Machine-learning estimates, not calculations

## diamond cubic Si, nearest-neighbor In_Si–Ag_Si pair
ML-HSE results
binding energy of the complex (positive = bound) for Ag_Si⁺ + In_Si⁻ → (Ag_Si-In_Si)⁰: 1.37 eV

## zinc-blende SiGe in F-43m, #216, nearest-neighbor Cu_i–C_Si pair, alloy in an ordered configuration
ML-estimated HSE results
binding energy of the complex (positive = bound) for C_Si⁰ + Cu_i⁰ → (C_Si-Cu_i)⁰: 0.44 eV